Predictions of a model fitted to DFT for known or invented materials (not simulated directly)

Within ML-r2SCAN, ZrSr₂BaO₅ in Immm is found to have a mean electron mass of 0.76 electron masses.

Within ML-r²SCAN+U, Ta₃NaRb₂F₁₂ in C2/m is found to have a mean electron mass of 16.6 electron masses.

Within ML-r2SCAN, Zr₃Ba₂S₈ in C2/m is found to have a mean electron mass of 1.03 electron masses.

Tl4Sn5S12 in P-1 was studied in ML-r²SCAN+rVV10, where its mean electron mass equals 0.90 electron masses.

C₈H₃₂Mg₂N₂O₂₄ in P1̄ was studied in ML-r²SCAN+rVV10, where its mean electron mass equals 11.1 electron masses.

Within ML-r²SCAN+rVV10, Cd₂Ba₂NaSb₃ in Pnma is found to have a mean electron mass of 0.28 electron masses.

N₄Te₄ in C2/c was studied in ML-r²SCAN+rVV10, where its mean electron mass equals 0.37 electron masses.

ZnGa4PdTi3O15 in P21/m (carriers: electrons) was studied in ML-HSE06 with spin-orbit coupling where it matters, over all directions, where its mean electron mass equals 2.54 electron masses.

Within ML-r2SCAN, ReSnF₆ in Fm3̄m is found to have a mean electron mass of 10.7 electron masses.

TlLiO in P1 was studied in ML-r²SCAN+rVV10, where its mean electron mass equals 0.44 electron masses.

Within ML-r2SCAN, Ag4Zr2HfO4(CO3)4 in C2/c is found to have a mean electron mass of 1.25 electron masses.

Within ML-r²SCAN+rVV10, C₁₂H₁₂Br₂CuS₂ in P1̄ is found to have a mean electron mass of 15.2 electron masses.

Cs4MnSb2S8 in P-1 was studied in ML-r²SCAN+rVV10, where its mean electron mass equals 2.8 electron masses.

Within ML-r²SCAN+rVV10, C₁₈H₁₁ICl₂N₂O in P1̄ is found to have a mean electron mass of 6.6 electron masses.

SrCaSi in P4/nmm was studied in ML-r2SCAN, where its mean electron mass equals 0.32 electron masses.

Within ML-r²SCAN+rVV10, C16H12Ge2O in P1 is found to have a mean electron mass of 5.1 electron masses.

RaVAs₂O₈ in C2/m was studied in ML-r²SCAN+U, where its mean electron mass equals 6.8 electron masses.

AgBiCa₂Te₄ in P2/m was studied in ML-r²SCAN+rVV10, where its mean electron mass equals 0.242 electron masses.

Within ML-r²SCAN+U, Be₅MgO₇F in R3m is found to have a mean electron mass of 4.3 electron masses.

WHf₁₅O₃₂ in P1 was studied in ML-r2SCAN, where its mean electron mass equals 11.8 electron masses.

Within ML-HSE06 with spin-orbit coupling where it matters, over all directions, MgCu2HgBi24Se42 in Pmn21 (carriers: electrons) is found to have a mean electron mass of 0.56 electron masses.

ZrNbP₃O₁₂ in R3c was studied in ML-r2SCAN, where its mean electron mass equals 3.8 electron masses.

Within ML-r2SCAN, ThSrN₂ in R3̄m is found to have a mean electron mass of 0.44 electron masses.

Within ML-r2SCAN, CoCaN₃ in C2/m is found to have a mean electron mass of 3.5 electron masses.

C4H6O6Mg in C2 was studied in ML-r²SCAN+rVV10, where its mean electron mass equals 4.8 electron masses.

LiAlSiTe4 in I-4 was studied in ML-r²SCAN+rVV10, where its mean electron mass equals 0.57 electron masses.

Within ML-r²SCAN+rVV10, TcFr₂I₆ in Fm3̄m is found to have a mean electron mass of 1.73 electron masses.

Within ML-r²SCAN+rVV10, C14H13Sc3O3 in Cc is found to have a mean electron mass of 6.6 electron masses.

V₆Ba₁₀O₂₅ in P6̄ was studied in ML-r²SCAN+rVV10, where its mean electron mass equals 22.8 electron masses.

Within ML-r2SCAN, Ti₂Mg₃As₃O₁₂ in C2/c is found to have a mean electron mass of 11.2 electron masses.

Ge₁₄H₁₄RhN₂O₄ in P1̄ was studied in ML-r²SCAN+rVV10, where its mean electron mass equals 2.16 electron masses.

Within ML-r²SCAN+U, MnCoTeO₆ in P3̄1c is found to have a mean electron mass of 1.83 electron masses.